Machine-learning estimates, not calculations

{"compound": "thortveitite-type In2Si2O7(010) with a cubic HfN(100) overlayer", "method": "estimated r2SCAN+rVV10", "remark": "this method failed a lab check: work of separation", "work of separation [J/m²]": 2.8}
{"compound": "TiAl3-type NbGa3(112) with a hexagonal Ti(0001) overlayer", "method": "estimated r2SCAN+rVV10", "work of separation [J/m²]": 3.9}
{"compound": "Pm-3m LiTl(110) on Fm-3m InTe(100)", "method": "estimated r2SCAN+rVV10", "work of separation [J/m²]": 0.8}
{"compound": "Pm-3n V3Sn(110) on Pm-3m YPt3(111)", "method": "estimated r2SCAN+rVV10", "work of separation [J/m²]": 4.7}
{"compound": "orthorhombic GdAlO3(100) with an orthorhombic YFeO3(100) overlayer", "method": "estimated r2SCAN+rVV10", "work of separation [J/m²]": 3.7}
{"compound": "cubic PbTe(110) with a full-Heusler Co2FeAl(110) overlayer", "method": "estimated r2SCAN+rVV10", "remark": "this method failed a lab check: work of separation", "work of separation [J/m²]": 1.4}
{"compound": "monoclinic Pt3Si(11-1) with a hexagonal MoC(11-20) overlayer", "method": "estimated r2SCAN+rVV10", "work of separation [J/m²]": 4.3}
{"compound": "trigonal MgCl2(0001) with a face-centered cubic Pt(100) overlayer", "method": "estimated r2SCAN+rVV10", "remark": "this method failed a lab check: work of separation", "work of separation [J/m²]": 0.3}
{"compound": "Im-3m Fe(110) on Pnma BiF3(100)", "method": "estimated r2SCAN+rVV10", "remark": "this method failed a lab check: work of separation", "work of separation [J/m²]": 1}
{"compound": "orthorhombic Cr3C2(100) with an α-Al(110) overlayer", "method": "estimated r2SCAN+rVV10", "work of separation [J/m²]": 4}
{"compound": "cubic Cs2PtCl6(111) with a cubic RuAl(111) overlayer", "method": "estimated r2SCAN+rVV10", "remark": "this method failed a lab check: work of separation", "work of separation [J/m²]": 1.1}
{"compound": "NaCl-type TbTe(100) with a tetragonal NbP(001) overlayer", "method": "estimated r2SCAN+rVV10", "work of separation [J/m²]": 2.1}
{"compound": "Cu3Au-type NbIr3(100) with a cubic SrHg(100) overlayer", "method": "estimated r2SCAN+rVV10", "work of separation [J/m²]": 3.1}
{"compound": "orthorhombic perovskite BaPbO3(100) with a monoclinic HfS3(001) overlayer", "method": "estimated r2SCAN+rVV10", "work of separation [J/m²]": 0.7}
{"compound": "orthorhombic CsS(010) with an α-Al(111) overlayer", "method": "estimated r2SCAN+rVV10", "remark": "this method failed a lab check: work of separation", "work of separation [J/m²]": 0.8}
{"compound": "hexagonal HfB2(11-20) with a tetragonal ZrS(001) overlayer", "method": "estimated r2SCAN+rVV10", "work of separation [J/m²]": 2.4}
{"compound": "Ir(001) deposited on WSi2(101) (molybdenum disilicide structure)", "method": "estimated r2SCAN+rVV10", "remark": "this method has passed no lab check, and failed one on pairs that react", "work of separation [J/m²]": 5.1}
{"compound": "orthorhombic BaZnF4(010) with a cubic MgTe2(110) overlayer", "method": "estimated r2SCAN+rVV10", "work of separation [J/m²]": 0.4}
{"compound": "α-Tl(0001) with a cubic Ca(111) overlayer", "method": "estimated r2SCAN+rVV10", "work of separation [J/m²]": 1.3}
{"compound": "face-centered cubic Ag(111) with an orthorhombic Hf3AlN(010) overlayer", "method": "estimated r2SCAN+rVV10", "work of separation [J/m²]": 3.1}
{"compound": "chalcopyrite CuInTe2(001) with a tetragonal YSi2(001) overlayer", "method": "estimated r2SCAN+rVV10", "remark": "this method failed a lab check: work of separation", "work of separation [J/m²]": 1.2}
{"compound": "half-Heusler TmNiSb(100) with a tetragonal Cu2ZnSiTe4(001) overlayer", "method": "estimated r2SCAN+rVV10", "work of separation [J/m²]": 1.6}
{"compound": "orthorhombic PtGeSe(010) with a monoclinic Ni3Sn4(001) overlayer", "method": "estimated r2SCAN+rVV10", "remark": "this method failed a lab check: work of separation", "work of separation [J/m²]": 1.3}
{"compound": "R-3m NaRhO2(10-14) on Fm-3m PbTe(100)", "method": "estimated r2SCAN+rVV10", "work of separation [J/m²]": 0.8}